Estimated by a model fitted to DFT

At the ML-estimated DFT-HSE06 level, Hf on Ga's site next to interstitial vanadium (V, which isn't a vacancy) in wurtzite GaN (space group P63mc) (remark: shallow levels aren't counted) shows a transition level above valence band (+1/0) of 3.06 eV. At the ML-predicted HSE06 level, Sc occupying one Si site and the Li-on-C substitution side by side in 4H-SiC (space group P63mc) (remark: shallow levels aren't counted) shows an energy of the 0/-1 transition above the valence band top of 1.51 eV. At the ML-HSE06 level, one Sn atom in place of a host Ga atom and one Cd atom in place of a host Zn atom side by side in InGaZnO4 (space group P2/m) (an ordered alloy) shows a binding energy (positive if they attract) (between neutral defects) of 0.01 eV. At the estimated HSE06 level, the Sb_Ga-N_i pair in 3C-GaP (remark: shallow levels aren't counted) shows a thermodynamic charge transition level (+1/-1) from the valence band of 1.71 eV. According to surrogate r2SCAN, the +2 state of C atom at an interstitial site in ZrO2 (monoclinic) has a migration barrier of 1.36 eV. According to ML-estimated HSE06, the Y_W substitutional defect next to the S vacancy in 2H-WS2 (space group P63/mmc) (remark: shallow levels aren't counted) has a thermodynamic 0/-1 level above the valence band of 0.59 eV. At the estimated HSE06 level, a complex of a N_O substitution and substitutional N on the O sublattice in monoclinic HfO2 (space group P21/c) shows an energy lowering upon pairing, N_O(+2) + N_O(+4) → N_O–N_O(+6) of 1.37 eV. According to ML-predicted HSE06, As on N's site next to C on N's site in wurtzite AlN (remark: shallow levels aren't counted) has a E(+4/+3) − E_VBM of 0.09 eV.